Within ML-r²SCAN, Ru₃AlGe₂ (Cmmm) is found to have a heat of formation of -0.45 eV atom⁻¹.
Within ML-r²SCAN, Y₂TiZn₄Si₂W₉ (F222) is found to have a heat of formation of -0.13 eV atom⁻¹.
Within ML-r²SCAN, Mn2Al5In4Cu9 (P1) is found to have a heat of formation of -0.11 eV atom⁻¹.
C12H23N2P (Cmc21) was studied in ML-r²SCAN+rVV10, where its heat of formation equals -0.10 eV atom⁻¹.